Values estimated by a neural network (not simulated directly)

## TiTa6MoO20 (space group Pm)
ML-HSE06 results
estimated VBM–CBM gap: 3.49 eV

## Ti2GaB2 (space group Cmmm)
ML-HSE06 results
estimated VBM–CBM gap: 0.00 eV

## RuFe2 (space group Immm)
ML-HSE06 results
estimated VBM–CBM gap: 0.00 eV

## Na5Bi(P2O7)2 (space group P-1)
ML-HSE06 results
estimated VBM–CBM gap: 6.03 eV

## Hg2MnO3N (space group Cmcm)
ML-HSE06 results
estimated VBM–CBM gap: 2.11 eV

## CaGaTaO5 (space group C2/c)
ML-HSE06 results
estimated VBM–CBM gap: 5.34 eV

## LiBiS2 (space group Cmme)
ML-HSE06 results
estimated VBM–CBM gap: 1.51 eV

## K2Ba4Si2HO8F (space group P-1)
ML-HSE06 results
estimated VBM–CBM gap: 5.79 eV

## Sr3TaZn4ReAgO5 (space group P-1)
ML-HSE06 results
estimated VBM–CBM gap: 0.00 eV

## CaBaO3 (space group Cmcm)
ML-DD-RSH-CAM results
estimated VBM–CBM gap: 5.83 eV

## InSbBr6 (space group C2)
ML-HSE06 results
estimated VBM–CBM gap: 2.97 eV

## MgCu5Bi (space group P4/mmm)
ML-HSE06 results
estimated VBM–CBM gap: 0.00 eV

## LaYAg (space group I4mm)
ML-HSE06 results
estimated VBM–CBM gap: 0.00 eV

## KNaSr4Ti4Ta2N12 (space group P4/nmm)
ML-HSE06 results
estimated VBM–CBM gap: 1.30 eV

## CaSiN2 (space group Pna21)
ML-GW (G₀W₀@r2SCAN) results
estimated VBM–CBM gap: 5.42 eV

## C9H10ClNO3S (space group P-1)
ML-HSE06 results
estimated VBM–CBM gap: 4.53 eV